Within ML-PBEsol+SOC, HfMo2 (P6/mmm) is found to have a phonon-limited resistivity at 300 K of 14 μΩ cm.

Within ML-r2SCAN+rVV10, Fr7Pb7O9(BO3) (R3) is found to have an estimated band gap of 2.3 eV.

InAs(110) contacted by Nb3Ge was studied in ML-r2SCAN with HSE06 band edges (remark: this method failed a lab check), where its electron barrier equals -0.4 eV.

AgC5O3NH4S (C2) was studied in ML-r2SCAN+rVV10 (remark: without LO-TO splitting), where its highest zone-center phonon frequency equals 3330 cm-1.

C_i diffusion in Ti7FeC8 (Fm-3m) (path: the easiest) was studied in ML-r2SCAN on a learned potential's paths, where its migration barrier equals 0.7 eV.

Within ML-r²SCAN, amorphous Sb50Ba14S26Te10 (remark: a learned potential made the glass) is found to have a static dielectric constant of 31.

Co2NiHf(130) (Cmcm) was studied in ML-r²SCAN, where its surface energy equals 2.4 J/m2.

Within ML-r2SCAN+rVV10, amorphous Sn44S16Te40 (remark: a learned potential made the glass) is found to have a formation energy of -0.1 eV/atom.

Within ML-r2SCAN+rVV10 with HSE06 band edges, monolayer PtTe2 on ZrSiSe (remark: this method failed a lab check) is found to have an electron barrier of 0.9 eV.

Within ML-HSE, a substitutional Nb impurity at the Ta site (Nb_Ta) in Sr2YTaO6 (P2_1/c) (remark: further charges may be stable) is found to have a transition level above valence band (+1/0) of 1.3 eV.

Within ML-r²SCAN, SrBiF7 (Pa-3) (at 300 K) is found to have an isotopically pure lattice thermal conductivity of 0.9 W/(m K).

Within ML-r²SCAN, TaMnPt2(103) (P4/mmm) is found to have a surface energy of 2.2 J/m2.